ML-r²SCAN+rVV10 predicts that Pt(111) bonded to ZrN(001) (remark: this method failed a lab check) has a work of separation of 3.9 J m⁻². ML-DFT (r2SCAN) predicts that Sr3BMoN5 (P-1) (remark: without LO-TO splitting) has a maximum zone-center phonon frequency (no LO-TO splitting) of 1391 cm^-1. ML-r²SCAN+rVV10 gives NaBr(110) [Fm-3m] on a TiO2(101) [I41/amd] substrate (remark: this method failed a lab check) a work of separation of 0.5 J m⁻². ML-r²SCAN+rVV10 gives Mo2ZrO8 (C2/m) (remark: without LO-TO splitting) a maximum zone-center phonon frequency (no LO-TO splitting) of 997 cm^-1. ML-DFT (r2SCAN) predicts that SrN6 (Fddd) has a Tr(κL)/3 of the isotopically pure material at room temperature (BTE, r2SCAN functional) of 1.6 W m-1 K-1. ML-DFT (r2SCAN) gives Li3Ta8O18 (P1) a modulus of rigidity of 84 GPa. ML-DFT (r2SCAN) gives Zr2CrAg (I4/mmm) a ħω_p of 3.4 eV. ML-HSE06+SOC predicts that the junction between In0.375Al0.625As0.375P0.625 and Ge0.96875Si0.03125, strained to Ge (001) (remark: this method failed a lab check) has a CBM of the second layer relative to the first layer of -0.1 eV.